Machine-learning estimates, not calculations

ML-r2SCAN+rVV10 predicts that P-62m Pd2Si(0001) on R-3 SbI3(0001) (remark: this method failed a lab check: work of separation) has a work of separation W_sep of 0.72 J m⁻².
ML-r2SCAN+rVV10 predicts that Pm-3n W(110) on C2/m NbTe2(20-1) has a work of separation W_sep of 2.06 J m⁻².
ML-r2SCAN+rVV10 gives the cubic Yb(100)/cubic LiCl(100) interface (remark: this method failed a lab check: work of separation) a work of separation W_sep of 0.44 J m⁻².
ML-r2SCAN+rVV10 gives P-6m2 ZrTe(10-10) on Pm-3m Ti3InN(100) a work of separation W_sep of 1.36 J m⁻².
ML-r2SCAN+rVV10 gives the cubic HgF2(100)/α-Li2O(111) interface a work of separation W_sep of 0.77 J m⁻².
ML-r2SCAN+rVV10 predicts that NiAl(110) on Mo2C(110) (ζ-Fe2N structure) (remark: this method has passed no lab check, and failed one on pairs that react) has a work of separation W_sep of 3.4 J m⁻².
ML-r2SCAN+rVV10 gives a Ca(001)/TaSi2(0001) stack (remark: this method has passed no lab check, and failed one on pairs that react) a work of separation W_sep of 1.99 J m⁻².
ML-r2SCAN+rVV10 gives the full-Heusler Co2MnGe(111)/B1 MgO(100) interface (remark: this method failed a lab check: work of separation) a work of separation W_sep of 1.36 J m⁻².